Machine-learning estimates (not simulated directly)

When Nb3 O15 P1 V2 (Pna21, orthorhombic) is calculated with ML-DFT-r2SCAN (remark: without LO-TO splitting), the highest phonon wavenumber at q = 0 (without LO–TO splitting) is 1166 cm⁻¹.
When Cs1 Lu1 O6 Ti2 (R-3, rhombohedral) is calculated with ML-PBE0 (remark: without LO-TO splitting), the highest phonon wavenumber at q = 0 (without LO–TO splitting) is 760 cm⁻¹.
We ran ML-DFT-r2SCAN on Am1 Na5 O6 (C2/m, monoclinic) (remark: without LO-TO splitting) and found that its highest phonon wavenumber at q = 0 (without LO–TO splitting) is 653 cm⁻¹.
We ran ML-r2SCAN+rVV10 on Na9 Nb2 S12 Ta1 (P-1, triclinic) (remark: without LO-TO splitting) and found that its highest phonon wavenumber at q = 0 (without LO–TO splitting) is 438 cm⁻¹.
When Pt8 Rh3 Sn1 (Pnma, orthorhombic) is calculated with ML-DFT-r2SCAN (remark: without LO-TO splitting), the highest phonon wavenumber at q = 0 (without LO–TO splitting) is 221 cm⁻¹.
We ran ML-r2SCAN+U on Ni7 O21 Sr9 (R-3c, rhombohedral) (remark: without LO-TO splitting) and found that its highest phonon wavenumber at q = 0 (without LO–TO splitting) is 680 cm⁻¹.
We ran ML-r2SCAN+U on F4 O2 Pu1 Rb2 (C2/m, monoclinic) (remark: without LO-TO splitting) and found that its highest phonon wavenumber at q = 0 (without LO–TO splitting) is 1047 cm⁻¹.
We ran ML-r2SCAN+U on Co7F16 (R-3) (remark: without LO-TO splitting) and found that its highest phonon wavenumber at q = 0 (without LO–TO splitting) is 574 cm⁻¹.
We ran ML-DFT-r2SCAN on Ag6 Bi11 O22 Rb5 (C2, monoclinic) (remark: without LO-TO splitting) and found that its highest phonon wavenumber at q = 0 (without LO–TO splitting) is 642 cm⁻¹.
We ran ML-DFT-r2SCAN on chromium gallium carbide (P63/mmc, hexagonal) (remark: without LO-TO splitting) and found that its highest phonon wavenumber at q = 0 (without LO–TO splitting) is 674 cm⁻¹.
We ran ML-PBE0 on La1 Mg1 O4 Y1 (P212121, orthorhombic) (remark: without LO-TO splitting) and found that its highest phonon wavenumber at q = 0 (without LO–TO splitting) is 663 cm⁻¹.
We ran ML-PBEsol+U on Au1 F5 Na1 (C2221, orthorhombic) (remark: without LO-TO splitting) and found that its highest phonon wavenumber at q = 0 (without LO–TO splitting) is 621 cm⁻¹.
We ran ML-DFT-HSE06 on Er1 O9 V3 (C2/c, monoclinic) (remark: without LO-TO splitting) and found that its highest phonon wavenumber at q = 0 (without LO–TO splitting) is 1056 cm⁻¹.
We ran ML-DFT-r2SCAN on Ca3Cu2As4 (C2/m) (remark: without LO-TO splitting) and found that its highest phonon wavenumber at q = 0 (without LO–TO splitting) is 257 cm⁻¹.
When F7 Li1 Sb2 (Pnma, orthorhombic) is calculated with ML-r2SCAN+rVV10 (remark: without LO-TO splitting), the highest phonon wavenumber at q = 0 (without LO–TO splitting) is 626 cm⁻¹.
When K2 La1 O8 V1 (C2, monoclinic) is calculated with ML-r2SCAN+U (remark: without LO-TO splitting), the highest phonon wavenumber at q = 0 (without LO–TO splitting) is 1051 cm⁻¹.
We ran ML-DFT-r2SCAN on Ca4 S5 Sn1 (C2/m, monoclinic) (remark: without LO-TO splitting) and found that its highest phonon wavenumber at q = 0 (without LO–TO splitting) is 273 cm⁻¹.
We ran ML-DFT-r2SCAN on Ga1 La1 Mg1 S4 (P4/nnc, tetragonal) (remark: without LO-TO splitting) and found that its highest phonon wavenumber at q = 0 (without LO–TO splitting) is 404 cm⁻¹.
When Co2 K10 O4 Pt1 Te1 (Pbca, orthorhombic) is calculated with ML-r2SCAN+rVV10 (remark: without LO-TO splitting), the highest phonon wavenumber at q = 0 (without LO–TO splitting) is 673 cm⁻¹.
When C1 Ca1 Ge2 N2 (P-1, triclinic) is calculated with ML-DFT-r2SCAN (remark: without LO-TO splitting), the highest phonon wavenumber at q = 0 (without LO–TO splitting) is 1385 cm⁻¹.
We ran ML-DFT-r2SCAN on Al1 Co4 Ga3 (P4/mmm, tetragonal) (remark: without LO-TO splitting) and found that its highest phonon wavenumber at q = 0 (without LO–TO splitting) is 343 cm⁻¹.
We ran ML-r2SCAN+rVV10 on Hg1 Na2 S2 Sn1 Te2 (Fmm2, orthorhombic) (remark: without LO-TO splitting) and found that its highest phonon wavenumber at q = 0 (without LO–TO splitting) is 317 cm⁻¹.
We ran ML-DFT-r2SCAN on hafnium(IV) nitride (Fd-3m, cubic) (remark: without LO-TO splitting) and found that its highest phonon wavenumber at q = 0 (without LO–TO splitting) is 772 cm⁻¹.
We ran ML-DFT-r2SCAN on Hf3 O12 Sc4 (R3, rhombohedral) (remark: without LO-TO splitting) and found that its highest phonon wavenumber at q = 0 (without LO–TO splitting) is 742 cm⁻¹.
When Ag1 H3 K1 (I4/mcm, tetragonal) is calculated with ML-PBEsol+U (remark: without LO-TO splitting), the highest phonon wavenumber at q = 0 (without LO–TO splitting) is 1851 cm⁻¹.
When Ag6Pd7Zn16 (Fm-3m) is calculated with ML-DFT-r2SCAN (remark: without LO-TO splitting), the highest phonon wavenumber at q = 0 (without LO–TO splitting) is 222 cm⁻¹.
We ran ML-DFT-r2SCAN on Ca4 Ge2 P19 Si2 Tl3 (I-4, tetragonal) (remark: without LO-TO splitting) and found that its highest phonon wavenumber at q = 0 (without LO–TO splitting) is 490 cm⁻¹.
We ran ML-DFT-r2SCAN on BeAlSiO4(OH) (P21/c) (remark: without LO-TO splitting) and found that its highest phonon wavenumber at q = 0 (without LO–TO splitting) is 3518 cm⁻¹.
We ran ML-DFT-r2SCAN on Ba2Ga2Se5 (I41/a) (remark: without LO-TO splitting) and found that its highest phonon wavenumber at q = 0 (without LO–TO splitting) is 277 cm⁻¹.
We ran ML-r2SCAN+U on Bi1 Mn1 O1 P1 (Pmc21, orthorhombic) (remark: without LO-TO splitting) and found that its highest phonon wavenumber at q = 0 (without LO–TO splitting) is 524 cm⁻¹.
When Ge1 Sb2 Zn1 (P21/c, monoclinic) is calculated with ML-DFT-r2SCAN (remark: without LO-TO splitting), the highest phonon wavenumber at q = 0 (without LO–TO splitting) is 235 cm⁻¹.
When Cu1 Nb1 O3 (R-3, rhombohedral) is calculated with ML-r2SCAN+U+rVV10 (remark: without LO-TO splitting), the highest phonon wavenumber at q = 0 (without LO–TO splitting) is 757 cm⁻¹.